Q: What does ML-r²SCAN+rVV10 and r²SCAN give for ZnCrTiSe3S in P3m1?
A: The max. thickness-shear k² is 0.5 %.

Q: What does ML-DFT (r2SCAN) give for CaCu4Pd in P3m1?
A: The C12 is 82 GPa.

Q: What does ML-r²SCAN+rVV10 give for Ge2SiSe4 in P21/c?
A: The density of states effective mass of holes is 2.18 m₀.

Q: What does ML-hybrid DFT (HSE06) give for RaSrHf2Mg2SO7 in Cmmm, No. 65?
A: The predicted E_g^dir is 4.13 eV.